Please note that all values here are machine-learned estimates of the indicated method's results, not actual calculations or measurements. Some random noise has been added.

As for a gold–fluorine defect pair (Au(i)–F(O)) in beta-Ga2O3 (C2/m, No. 12), the pairing energy (neutral defects, > 0 is attractive) with estimated HSE comes out at 1.50 eV.
Based on estimated r²SCAN, the interface segregation energy (lowest-energy interface site minus semiconductor bulk site) for the Sn_Si substitutional defect where MnSi meets SiGe(001) (remark: an idealized interface) is estimated at 0.2 eV.
The estimated HSE pair binding energy (> 0 is attractive) for neutral defects for an interstitial Mo atom paired with an interstitial Li atom in rutile SnO2 (#136) is about 0.3 eV.
Method: estimated HSE; property: binding energy (positive if they attract) (between neutral defects); structure: a pair made of a zinc interstitial defect and an iron interstitial defect (Zn_{i}–Fe_{i}) in diamond cubic elemental silicon; value: 1.2 eV.
Going by estimated r²SCAN+rVV10, the work of adhesion (energy per area to part the interface into relaxed surfaces, leaving the impurity where the energy is lower) for the Pt3Sn(111)/thortveitite-structured Y2Si2O7(110) boundary decorated with Cl at an areal density of 12.6 nm^-2 (remark: this method failed a lab check: a work of adhesion's change between two substrates) should be 0.50 J/m2.
Estimated r²SCAN predicts the impurity-modified work of separation for the K(110)/rock salt-structured MgO(110) junction incorporating a sheet density of 1.2e15 Cl atoms per cm² (remark: not checked against measurements) to be about 0.1 J/m2.
If you need the work of adhesion (energy per area to part the interface into relaxed surfaces, leaving the impurity where the energy is lower) for Ru(0001) bonded to Hf-terminated aluminium diboride-structured HfB2(0001) with 11.8 N atoms per square nanometre in between (remark: this method has passed no lab check, and failed one on pairs that react), estimated r²SCAN+rVV10 gives 2.3 J/m2.
The estimated HSE functional places the E_bind for neutral pair from neutral constituents (positive if bound) for the F_Se-Zn_i associate in cubic zinc monoselenide at 1.8 eV.
In the case of the copper interstitial complexed with the vanadium interstitial in B1 MgO, the pair binding energy (neutral defects, positive if bound) from estimated HSE is about 2.36 eV.
The segregation energy (best interface site versus semiconductor bulk, negative values favour pile-up) that estimated r²SCAN assigns to Zn at an interstitial site at an interface site in the TiGa3/Si(001) stack (remark: an idealized interface) is -1.6 eV.
Checked the estimated r²SCAN segregation energy (minimum dopant energy over interface sites minus its energy within the semiconductor) for an interstitial Na atom at the buried interface of LaB6-covered Si(111) (remark: an idealized interface) and got -0.5 eV.
Here the relaxed separation work (lower of the values for leaving the impurity on the film or on the substrate) for the Ag(111)/MnP-structured NiGe(111) interface after the addition of F at a coverage of 2/3 ML (remark: this method has passed no lab check, and failed one on pairs that react) is given by estimated r²SCAN+rVV10 as 1.1 J/m2.
